Estimates, from a fitted model

For each compound: ML-estimated room-temperature thermal conductivity [W m⁻¹ K⁻¹]; ML-estimated volume per atom [Å³]; ML-estimated volume modulus [GPa]; ML-estimated formation enthalpy [eV/atom]
Al2GeSe5, 1.82 25.3 33.1 -0.8
CrSe2, 7.7 19.73 42.8 -0.63
Mn3Sn2Te6, 1.17 28.6 27.9 -0.39
Cl5P, 1.23 28.0 7.5 -0.75
Ba0.8Sr0.2MgSiO4, 2.17 13.21 93 -3.3
Be0.7Hg0.3S, 2.54 17.04 89 -0.9
BiCl2CuTe, 0.71 25.6 37.9 -0.63
OsSn2, 19.2 20.1 138 -0.01
CaZnSbF, 1.93 20.4 55 -1.9
Ce0.92La0.08Fe4Bi12, 1.05 25.6 64 -0.05
Mg2Ge0.81Si0.19, 3.91 21.6 54 -0.34
LiY0.45In0.55F4, 2.37 11.92 71 -3.4
ordered Al0.125Ga0.875Sb, 12.0 28.6 57 -0.23
Ho3O7V, 1.38 12.85 143 -3.5
NaTe2Tl, 0.70 32.1 20.3 -0.52
YbZn2Ni2, 40.8 15.94 97 -0.36